Values estimated by a neural network for materials that may not exist (not calculations)

Calculations on NaCu3TiSe4 (P-43m) with ML-G0W0 with spin-orbit coupling yield a predicted band-gap energy of 2.3 eV.